Estimates for ideal, clean interfaces

| Formula | Method | Remark | Interfacial work of separation [J m⁻²] |
|---|---|---|---|
| TlCl (110) [Pm-3m]/CaTe (100) [Fm-3m] | estimated r²SCAN+rVV10 | - | 0.6 |
| P4/mmm Ba2Nb5O9(001) on P63/mmc CaIn2P2(10-10) | estimated r²SCAN+rVV10 | this method failed a lab check: work of separation | 0.7 |
| Pm-3m PdCu3(100) on P63/mmc Tb(0001) | estimated r²SCAN+rVV10 | - | 3.6 |
| MgGeAs2 (100) [I-42d]/NaRhO2 (0001) [R-3m] | estimated r²SCAN+rVV10 | - | 1.2 |
| LaS (100) [Fm-3m]/LaRh (010) [Cmcm] | estimated r²SCAN+rVV10 | - | 1.5 |
| P-3m1 Sm2O2S(0001) on Fm-3m LuN(100) | estimated r²SCAN+rVV10 | - | 1.3 |
| Ge (110) [Fd-3m]/Rb2SnCl6 (110) [Fm-3m] | estimated r²SCAN+rVV10 | - | 0.7 |
| NdGa2 (0001) [P6/mmm]/MoN (11-20) [P63mc] | estimated r²SCAN+rVV10 | - | 3.2 |